Estimates for ideal, clean interfaces

Formula	Functional	Remark	Result
TaN(10-10) (P-62m)/antifluorite K2S(110)	ML-estimated r²SCAN+rVV10	this method failed a lab check: work of separation	separation work 1.8 J m⁻²
trigonal MgBe2N2(0001)/tetragonal AuI(001)	ML-estimated r²SCAN+rVV10	-	separation work 0.3 J m⁻²
cubic Ge(111)/orthorhombic YAlO3(100)	ML-estimated r²SCAN+rVV10	-	separation work 1.2 J m⁻²
hexagonal LaCu2(0001)/cubic AlP(111)A	ML-estimated r²SCAN+rVV10	this method failed a lab check: work of separation	separation work 2 J m⁻²
Ir(001) in contact with MoB2(10−14)	ML-estimated r²SCAN+rVV10	this method has passed no lab check, and failed one on pairs that react	ideal work of separation (W_sep) 4.9 J m⁻²
cubic Cu3Au(100)/tetragonal Sr3Ti2O7(001)	ML-estimated r²SCAN+rVV10	this method failed a lab check: work of separation	separation work 1.1 J m⁻²
hexagonal ZrB2(10-11)/cubic LaRu2(111)	ML-estimated r²SCAN+rVV10	-	separation work 3.2 J m⁻²
β-DyH2(111)/InSe(0001) (P63/mmc)	ML-estimated r²SCAN+rVV10	this method failed a lab check: work of separation	separation work 0.8 J m⁻²
Fm-3m Al(100) on Fd-3m SrPd2(100)	ML-estimated r²SCAN+rVV10	-	separation work 3.2 J m⁻²
P6/mmm HfB2(11-20) on Cmc21 Bi2GeO5(100)	ML-estimated r²SCAN+rVV10	this method failed a lab check: work of separation	separation work 3.2 J m⁻²
chalcopyrite CuAlTe2(110)/defect chalcopyrite ZnIn2Te4(100)	ML-estimated r²SCAN+rVV10	-	separation work 0.2 J m⁻²
cubic RhSi(111)/ε-GaSe(0001)	ML-estimated r²SCAN+rVV10	this method failed a lab check: work of separation	separation work 1.3 J m⁻²
hexagonal Tb(10-10)/rhombohedral Zr3O(10-11)	ML-estimated r²SCAN+rVV10	-	separation work 3.1 J m⁻²
tetragonal Y2BiO2(001)/tetragonal ZnGeP2(110)	ML-estimated r²SCAN+rVV10	this method failed a lab check: work of separation	separation work 2.4 J m⁻²
trigonal Ta2C(01-11)/hexagonal HfB2(11-20)	ML-estimated r²SCAN+rVV10	-	separation work 4.4 J m⁻²
monoclinic Co2Al9(101)/orthorhombic Cu2GeTe3(101)	ML-estimated r²SCAN+rVV10	-	separation work 1.8 J m⁻²